# Approximate values from a learned model for real and hypothetical materials (not simulated directly)

When BiCuSe [No. 1] is calculated with ML-r2SCAN meta-GGA (remark: without LO-TO splitting), the highest zone-center phonon is 196 cm-1.

When Y5ThZrO12 [P-43m] is calculated with ML-r2SCAN meta-GGA (remark: without LO-TO splitting), the highest zone-center phonon is 635 cm-1.

When BaBAsS₄ [No. 62] is calculated with ML-r2SCAN+rVV10 (remark: without LO-TO splitting), the highest zone-center phonon is 913 cm-1.

We ran ML-r2SCANh on calcium titanate [No. 38] (remark: without LO-TO splitting) and found that its highest zone-center phonon is 767 cm-1.

When Cu₃PbS₄ [No. 121] is calculated with ML-r2SCAN meta-GGA (remark: without LO-TO splitting), the highest zone-center phonon is 310 cm-1.

We ran ML-r2SCAN+rVV10 on GeTeS [No. 166] (remark: without LO-TO splitting) and found that its highest zone-center phonon is 328 cm-1.

We ran ML-r2SCAN+U on Ba₄ScAl₂Mo₃O₁₄ [No. 2] (remark: without LO-TO splitting) and found that its highest zone-center phonon is 807 cm-1.

When CaTaVO6 [P-62m] is calculated with ML-HSE06 hybrid DFT (remark: without LO-TO splitting), the highest zone-center phonon is 872 cm-1.

We ran ML-r2SCAN+rVV10 on Na₄WSe₄S [No. 62] (remark: without LO-TO splitting) and found that its highest zone-center phonon is 411 cm-1.

We ran ML-r2SCAN meta-GGA on olivine magnesium orthogermanate (remark: without LO-TO splitting) and found that its highest zone-center phonon is 817 cm-1.

We ran ML-PBE0 on Ra2AcTaO6 [P-3m1] (remark: without LO-TO splitting) and found that its highest zone-center phonon is 782 cm-1.

When Lu₂SnS₅ [No. 44] is calculated with ML-r2SCAN+rVV10 (remark: without LO-TO splitting), the highest zone-center phonon is 374 cm-1.

We ran ML-r2SCAN+rVV10 on Au₂H₄Cl₂Pt [No. 2] (remark: without LO-TO splitting) and found that its highest zone-center phonon is 2509 cm-1.

When ZnHgS2 [Cm] is calculated with ML-r2SCAN meta-GGA (remark: without LO-TO splitting), the highest zone-center phonon is 314 cm-1.

We ran ML-r2SCAN+rVV10 on C₅H₇ClNO₄PZn [No. 14] (remark: without LO-TO splitting) and found that its highest zone-center phonon is 3445 cm-1.

When Fr₂BaEuPdF₈ [No. 123] is calculated with ML-r2SCAN meta-GGA (remark: without LO-TO splitting), the highest zone-center phonon is 464 cm-1.

We ran ML-r2SCAN meta-GGA on Li2MgHf2N4 [P63/mmc] (remark: without LO-TO splitting) and found that its highest zone-center phonon is 731 cm-1.

When Ca2YNbO6 [P21/c] is calculated with ML-r2SCAN meta-GGA (remark: without LO-TO splitting), the highest zone-center phonon is 775 cm-1.

When NaInSe2 [I-42d] is calculated with ML-r2SCAN meta-GGA (remark: without LO-TO splitting), the highest zone-center phonon is 226 cm-1.

We ran ML-r2SCAN meta-GGA on calcium aluminum pentahydride [No. 62] (remark: without LO-TO splitting) and found that its highest zone-center phonon is 1817 cm-1.

When MnReO₅ [No. 14] is calculated with ML-r2SCAN meta-GGA (remark: without LO-TO splitting), the highest zone-center phonon is 941 cm-1.

We ran ML-r2SCAN meta-GGA on Tb₆Hf₂Ti₄O₂₁ [No. 152] (remark: without LO-TO splitting) and found that its highest zone-center phonon is 793 cm-1.

We ran ML-r2SCAN meta-GGA on CsBS₂ [No. 122] (remark: without LO-TO splitting) and found that its highest zone-center phonon is 725 cm-1.

We ran ML-r2SCAN meta-GGA on Hf₂Mn₁₂P₇ [No. 174] (remark: without LO-TO splitting) and found that its highest zone-center phonon is 420 cm-1.